Estimates, from a fitted model

Columns: ML-estimated a-axis length [Å]; ML-estimated formation enthalpy [eV/at.]
Cs2ZrNi3F12 (R-3m), 6.9 -2.90
CaTe0.6Mo0.4O4 (I41/a), 5.41 -2.32
BaAg4Sb2 (R-3m), 4.74 -0.34
Pt5B3 (R-3m), 3.93 -0.20
RbMn (P-43n), 6.5 0.18
MnRh1.95Fe0.05Si2 (I4/mmm), 5.17 -0.69
Ba6V5BO20 (I-4c2), 9.5 -3.00
Cd2.1Mn0.9TeO6 (R-3), 7.9 -1.52
LiMnAuF6 (P321), 5.72 -2.19
Ba2MnNiO4 (P4/nmm), 5.44 -2.34
Ni0.87Fe1.86P0.25As0.75Pd0.27 (I-4), 9.1 -0.25
ZnCoF6 (R-3c), 4.99 -2.10
CsTaMoO6 (Fd-3m), 11.0 -2.53
V3AgZr2O12 (R-3c), 8.3 -2.67
Nb0.87Zr0.13 (Im-3m), 3.55 -0.05
Ni9Eu2O6 (R-3c), 5.48 -1.25
Ho2WO2 (I4/mmm), 4.40 -2.28
Ti3Pd0.35Au0.65 (Pm-3n), 5.34 -0.39
SnHoP (P-62m), 4.56 -1.06
Hf4Rh2O (Fd-3m), 13.1 -1.34
In1.97Sn0.03O3.01 (Ia-3), 10.7 -1.91
Al2Zr1.97Ti0.03O7 (Fd-3m), 9.6 -3.63
La0.94Sr0.06Cu0.75Ni0.25O3 (R-3c), 6.3 -2.36
ScMn8Fe4 (I4/mmm), 7.3 -0.09
BaOs4As12 (Im-3), 8.6 -0.39
Ba0.7Sr0.3MnO3 (P63/mmc), 5.72 -2.58
SrCuPF (P4/nmm), 3.93 -1.96
PPd3I (P4/nmm), 5.09 -0.39
Li7TaSb4 (Pa-3), 8.2 -0.59
Cs3AsSe3 (P213), 12.0 -1.10
Na2NiSn3S8 (Fd-3m), 12.1 -0.72
CsLiO (I4/mmm), 4.07 -1.58